Rough figures, taken from calculations and perturbed at random

With approximate hybrid DFT (HSE06), we obtain for a substitutional indium dopant paired with a fluorine interstitial in diamond cubic elemental silicon an E<sub>b</sub> (neutral defects, energy cost of separating the pair) of 2.03 eV.
With approximate hybrid DFT (HSE06), we obtain for C on O's site next to Mg on Hf's site in HfO2 [Pca21] (remark: the host may rearrange around C_O(+4)) an E<sub>b</sub> (C<sub>O</sub><sup>••••</sup> + Mg<sub>Hf</sub>′′ -> (C<sub>O</sub>–Mg<sub>Hf</sub>)<sup>••</sup>, energy cost of separating the pair) of 3.28 eV.
With approximate hybrid DFT (HSE06), we obtain for a gallium atom occupying an aluminum lattice site paired with a vacancy on the aluminum sublattice in theta-aluminum(III) oxide an E<sub>b</sub> (Ga<sub>Al</sub><sup>×</sup> + V<sub>Al</sub>′′ -> (Ga<sub>Al</sub>–V<sub>Al</sub>)′′, energy cost of separating the pair) of -0.39 eV.